crystal & method & remark & valence band offset E$_v$(In$_{0.25}$Ga$_{0.75}$As$_{0.125}$P$_{0.875}$) − E$_v$(GaAs$_{0.8125}$Sb$_{0.1875}$) [eV] \\
\hline
In$_{0.25}$Ga$_{0.75}$As$_{0.125}$P$_{0.875}$/GaAsSb (18.75% Sb) interface, coherently strained to (001)-oriented In$_{0.125}$Ga$_{0.875}$As & ML-HSE06 + SOC & this method failed a lab check & -0.51 \\